Estimates from a network trained on simulations for real and hypothetical materials (not first-principles results):

At the ML-r²SCAN level, Y2Mg12InNi4 (R-3m) shows a ħω_p (max) of 3.53 eV.
At the ML-r²SCAN level, Sr2NiAsN (P4/mmm) shows a ħω_p (max) of 6.88 eV.
At the ML-r²SCAN level, V6C2O3N (P-4) shows a ħω_p (max) of 2.45 eV.
At the ML-r²SCAN+rVV10 level, PdPo2F (C2/m) shows a ħω_p (max) of 4.97 eV.
At the ML-r²SCAN level, Hf2Bi17 (R-3m) shows a ħω_p (max) of 2.89 eV.
According to ML-r²SCAN, Ta4BC2 (I4/mmm) has a ħω_p (max) of 5.25 eV.
At the ML-r²SCAN level, Y8P3S4 (R-3m) shows a ħω_p (max) of 3.22 eV.
According to ML-r²SCAN, Nb4AlAs2 (I4/mcm) has a ħω_p (max) of 3.38 eV.